Formula & Symmetry & Case & Functional & E$_{vac}$ − E$_F$ [eV] \\
\hline
Hf3TiBe4Ge4 & P-3m1 & (0001) surface & ML-DFT-r2SCAN & 3.64 \\
(11$\bar{2}$0) Tc$_3$Ge surface & No. 194 & - & ML-DFT-r2SCAN & 4.37 \\
Ag3BeTe4 & I-42m & (101) surface & ML-DFT-r2SCAN & 5.31 \\
(001) Au$_3$Sc$_2$Li surface & No. 123 & - & ML-DFT-r2SCAN & 2.94 \\
Be4Al2Zn3Pd8Au8 & P3m1 & (11-20) surface & ML-DFT-r2SCAN & 4.85 \\
(210) Rh$_2$LaGeSb surface & No. 129 & - & ML-DFT-r2SCAN & 3.83 \\
(021) Pt$_2$Sn$_3$Cu$_{10}$Ga$_2$Li$_3$ surface & No. 5 & - & ML-DFT-r2SCAN & 4.07 \\
(100) Bi$_3$In$_5$ surface & No. 140 & - & ML-r2SCAN+rVV10 & 4.15 \\
(010) Zr$_{24}$CaNa$_9$N$_{36}$ surface & No. 2 & - & ML-DFT-PBEsol & 3.93 \\
(121) Nb$_5$As$_4$ surface & No. 62 & - & ML-DFT-PBEsol & 4.30 \\
Mg5Pt6Sb & Immm & (101) surface & ML-DFT-r2SCAN & 4.21 \\
(0001) Sn$_3$Hf$_6$P$_4$ surface & No. 194 & - & ML-DFT-PBEsol & 5.00 \\